Be4TeS3 in Pmn21 / ML-r²SCAN / incompressibility 83 GPa
Fm-3m Na2S(110) on R-3c LaAlO3(10-14) / ML-r2SCAN+rVV10 with HSE06 band edges / valence band discontinuity ΔEv (positive if higher in Na2S) 1.13 eV
LaCeZn2As2O2 in P4mm, no. 99 / ML-r²SCAN / elastic shear modulus 39.9 GPa
Se in Ag at 450 K / ML-r²SCAN / intergranular segregation free energy -0.35 eV
CuMoO4 in P-1 / ML-r2SCAN and HSE06 / static dielectric constant 11.6
film of cubic ScSb (100) on rhombohedral AgInO2 (01-12) / ML-r2SCAN+rVV10 with HSE06 band edges (remark: this method failed a lab check) / barrier height ΦBn -0.18 eV
ZrZn2NiSbPt4 in P4/mmm, no. 123 / ML-r²SCAN / predicted VBM–CBM gap 0.00 eV
In0.0625Al0.4375Ga0.5Sb/In0.125Ga0.875Sb on In0.375Al0.625As(001) / ML-HSE06 with spin–orbit coupling (remark: this method failed a lab check) / valence band discontinuity ΔEv (positive if higher in In0.0625Al0.4375Ga0.5Sb) -0.22 eV
C4H12BrP in P63mc, no. 186 / ML-r2SCAN and r2SCAN+rVV10 / static dielectric constant 4.04
SrZnCu2SiO5 in Pmna / ML-r²SCAN / formation energy -2.04 eV atom⁻¹
La2Ni5Si4 in Fmmm, no. 69, (010) surface / ML-RPBE / *CH3 adsorption energy ΔE from RPBE 0.35 eV
ZrSc2TiNO3 in P1, no. 1 / ML-GGA-PBEsol / elastic shear modulus 109 GPa
La14YMg in P4/mmm / ML-r²SCAN / formation energy 0.02 eV atom⁻¹
BaCa2La3Cu2Pd2 in Cc, no. 9 / ML-r²SCAN / predicted VBM–CBM gap 0.00 eV
Ba2Li8NpMnO9 in P-1, no. 2 / ML-r²SCAN / effective mass of holes 25.4 m_0
ZnB2Se3S in P1, no. 1 / ML-HSE06 / high-frequency dielectric constant 6.47
Ba8Al2VPO16 in P21/m, no. 11 / ML-HSE06 / predicted VBM–CBM gap 4.52 eV
In0.4375Al0.5625As/GaAs0.8125P0.1875 on GaP(001) / ML-HSE06 with spin–orbit coupling (remark: this method failed a lab check) / valence band discontinuity ΔEv (positive if higher in In0.4375Al0.5625As) -0.04 eV
Hf2NbSe6 in C2/m, no. 12 / ML-HSE06 / predicted VBM–CBM gap 0.00 eV
W3Al2C in P4132, (110) surface / ML-r²SCAN / specific surface energy 2.21 J/m²
Li4SrSb2 in R-3m, no. 166 / ML-HSE06 / predicted VBM–CBM gap 1.18 eV
Y(0001) on Al2O3(100) (β-gallia structure) / ML-r2SCAN+rVV10 with HSE06 band edges / barrier height ΦBn 1.43 eV
Cd2PCl2 in P21/c, no. 14 / ML-r²SCAN / elastic shear modulus 15.1 GPa
Ag10Si4O13 in P-1, P on Si's site / ML-HSE06 (remark: further charges may be stable) / (0/+) donor level above the valence band 1.61 eV
Al0.1875Ga0.8125As0.25P0.75/In0.6875Ga0.3125As0.5Sb0.5 heterojunction, (001) orientation, at the in-plane lattice constant of GaAs / ML-HSE06 with spin–orbit coupling (remark: this method failed a lab check) / conduction band discontinuity ΔEc (positive if higher in In0.6875Ga0.3125As0.5Sb0.5) -0.41 eV
Na5Mg10Lu4GaTe20 in Pmn21, no. 31, (010) surface / ML-r2SCAN+rVV10 / ionization potential 5.04 eV
Hf5Si4 in Pnma, no. 62, (100) surface / ML-GGA-PBEsol / work function Φ 3.93 eV
amorphous Sn36Ga23Al21In20 oxide / ML-r2SCAN+rVV10 (remark: a learned potential made the glass) / mass per unit volume 5.82 g/cm^3
HfAl2In4Fe2Mo3O18 in R3, (0001) surface, from the bulk band edges / ML-r²SCAN / ionization potential 4.76 eV
1L GeS/Au (100) / ML-r2SCAN+rVV10 with HSE06 band edges (remark: this method failed a lab check) / barrier height ΦBn 1.09 eV
Ba2CaAl2P4 in C2/m, no. 12, N-for-P substitution / ML-HSE06 (remark: further charges may be stable) / (−/0) acceptor level above the valence band 1.37 eV
Ag2InSn2 in P-1, no. 2 / ML-r²SCAN / predicted VBM–CBM gap 0.00 eV